P63/m Ti3Se4(10-10) on I4/mmm TiH2(101), fit 2 by ML-r2SCAN+rVV10 (remark: this method failed a lab check) => separation work 1.27 J m-2
ZnCo3C (Pm-3m, no. 221), single Co ↔ Zn site swap, charge: 0 by ML-r²SCAN => ΔE for site exchange of a nearby atom pair 1.58 eV
a-Se0.52S0.37P0.11 by an ML model of a learned potential => mass per unit volume 3.17 g/cc
CoN3 (Im-3), S on N's site by ML-HSE06 (remark: further charges may be stable) => donor level (+/0) above E_v 0.73 eV